Surrogate-model predictions

formula	theory	remark	work of separation [J/m²]
Cu<sub>3</sub>Al(001) [Pmmn]/TaC(100) [Fm-3m] junction	estimated r2SCAN+rVV10	-	2.18
Cmmm Ta5B6(010) on Cmcm HfSi2(010)	estimated r2SCAN+rVV10	-	4.65
Fd-3m LuRh2(100) on P42/nmc ZrO2(001)	estimated r2SCAN+rVV10	this method failed a lab check: work of separation	2.18
Pm-3m YMg(110) on Fm-3m ScB12(110)	estimated r2SCAN+rVV10	-	4.28
hexagonal CdSe(0001)A/rhombohedral RbLaS₂(0001) interface	estimated r2SCAN+rVV10	-	0.21